Approximate values from a learned model for known or invented materials

Bi5Te5Cl2F3 (Fm-3m) / ML-r²SCAN+rVV10 / cohesive energy: 3.06 eV atom⁻¹
BaPa2Se6 (C2/m) / ML-r²SCAN with spin–orbit coupling / k-linear spin-splitting coefficient of the valence band: 0.0000 eV Å
Al3Ni (Pm-3m, No. 221) / ML-r2SCAN / mean sound speed: 4.03 km/s
Rb2Na2PbSe4 (P-1, No. 2) / ML-r2SCAN / total IR intensity: 998 km/mol
YTi4Ga5 (P4/mmm, No. 123) / ML-r2SCAN / bulk modulus −V(∂P/∂V): 106 GPa
Ga2Te3 (Imm2) / ML-r²SCAN+rVV10 shifted to the HSE06 gap / refractive index in the long-wavelength limit: 3.06
YCoPd (I4mm) / ML-r2SCAN / d(log moment)/d(log volume): 0.68
Au7Ga2 (P-31m, No. 162) / ML-r2SCAN / unscreened free-carrier plasma energy ħω_p: 6.73 eV